Values estimated by a neural network for materials that may not exist:

Compound, Space group, System, Functional, Remark, Result
YMg₂Si₂, "C222₁, #20", -, ML-r²SCAN, -, interband imaginary permittivity ε″ at 2 eV 22
MnCu₄Sb₃, "P4/mmm, #123", -, ML-r²SCAN, -, bare intraband plasma frequency ħω_p 5.1 eV
Si2SnCr, F-43m, -, ML-r²SCAN, -, C_abs/V of a small sphere in water (700–1350 nm) 3.8 μm²/μm³
La₂Ge₂Bi, "Cmmm, #65", -, ML-r2SCAN+rVV10, -, vib. free energy (600 K) -230 meV atom⁻¹
tetragonal LaCuOS(101) with a tetragonal TiAl₃(112) overlayer, -, -, ML-r2SCAN+rVV10 with HSE06 band edges, this method failed a lab check, Schottky barrier Φp 1.5 eV
PdGe₂Se₂, "R3c, #161", -, ML-r2SCAN+rVV10, -, interband imaginary permittivity ε″ at 1.5 eV 21
Cs₃CePu₂Te₆, "C2/m, #12", -, ML-r2SCAN+rVV10 shifted to the HSE06 gap, -, direct optical absorption onset E_onset at 1 μm⁻¹ 2.5 eV
V4Ir2CN, P-3m1, -, ML-r²SCAN, -, "ħω_p,min 3.4 eV"
AgMg₂InS₄, "Cm, #8", neutral vacant Ag site (Va_Ag), ML-r2SCAN+rVV10, -, change in net magnetic moment per vacancy 0.00 μ_B
LiAuF4, I4/mcm, -, ML-r²SCAN, -, "Eg (r2SCAN, no SOC) 2.5 eV"
LiYS₂, "R3̄m, #166", temperature: 300 K, ML-r2SCAN+rVV10, -, mode-heat-capacity-weighted average anharmonic linewidth as a percentage of frequency 5.3
Be2TeSe, Pna21, -, ML-r²SCAN, -, polaron-renormalised hole mass 0.6 m₀